Predictions of a model fitted to DFT for known or invented materials:

compound; space group; system; functional; remark; result
In3Ga2F9; Pc; -; ML-r²SCAN; -; hole mass 2.7 m_e
Te2YSiC; P4/mmm; -; ML-r²SCAN; -; plasma frequency 4.7 eV
Li₄LaHfZrScN₆; P2₁/m; neutral V_{N}, at the N-rich extreme; ML-r²SCAN; -; defect formation energy 3.6 eV
a-HfO₂ with a crystalline IrMo metal gate; -; -; ML-r²SCAN; a learned potential made the glass; unrelaxed work of separation 2.8 J/m²